Surrogate-model predictions

rhombohedral Sb2TeSe2(0001)/InSe(0001) (P-6m2) junction / ML-predicted r²SCAN+rVV10 / work of separation (WoS): 0.28 J/m2